Machine-learning estimates, not calculations

We ran ML-HSE on the tantalum-tungsten pair (Ta(Hf)–W(Hf)) in monoclinic HfO2 (remark: shallow levels aren't counted) and found that its transition level above valence band (+3/+2) is 2.63 eV. We ran ML-predicted HSE on the scandium-zirconium pair (Sc(Al)–Zr(Al)) in AlN (remark: shallow levels aren't counted) and found that its transition level above valence band (+1/0) is 4.26 eV. When Nb on Zr's site next to Sn on Zr's site in monoclinic ZrO2 (P21/c) is calculated with ML-HSE (remark: shallow levels aren't counted), the transition level above valence band (-2/-3) is 4.79 eV. We ran estimated HSE on the chlorine-sulfur pair (Cl(C)–S(C)) in 4H-SiC (remark: shallow levels aren't counted) and found that its transition level above valence band (+1/0) is 2.89 eV. We ran ML-HSE on the boron-hydrogen pair (B(Ge)–H(i)) in α-quartz GeO2 (P3_121, #152) (remark: shallow levels aren't counted) and found that its transition level above valence band (+1/0) is 0.57 eV. We ran ML-HSE on the iodine-tantalum pair (I(O)–Ta(Hf)) in ordered Hf0.5Zr0.5O2 (Pc, #7) (ordered mixed crystal) (remark: shallow levels aren't counted) and found that its transition level above valence band (+6/+4) is 0.39 eV.